ML estimates (not simulated directly):

With ML-r2SCAN, we obtain for Ni alloyed with H (T = 800 K) a segregation free energy at grain boundaries (ΔF$_{seg}$) of -0.27 eV. With ML-r2SCAN+rVV10, we obtain for the (211) surface of Na2MgSe2 (Ibam) a surface energy γ of 0.50 J/m2. With ML-r2SCAN+rVV10, we obtain for antifluorite Rh$_2$P(111) covered by cubic TaC(100), lattice match 3 (remark: this method failed a lab check) an interface separation energy of 2.46 J/m2. With ML-r2SCAN+rVV10, we obtain for W(110)/polar orthorhombic hafnia-type ZrO$_2$(110) (remark: this method failed a lab check) a work of interfacial separation per unit area of 2.06 J/m2. With ML-r2SCAN+rVV10, we obtain for Ti(0001)/TiB(210) (remark: this method failed a lab check) a work of interfacial separation per unit area of 4.59 J/m2. Calculations on K$_2$Sb$_2$AsP$_3$S$_{14}$ (C2, #5) with ML-HSE06 yield an ε$_∞$ of 5.31. Calculations on GaVMoO$_7$ (gallium vanadium molybdenum oxide) (P$\bar{1}$, #2) with ML-r2SCAN+U, with HSE06's ε∞ yield a static relative permittivity of 11.4. Calculations on amorphous In56Ni36La8 oxide with ML-r2SCAN+rVV10 (remark: a learned potential made the glass) yield a density ρ of 6.55 g/cm3.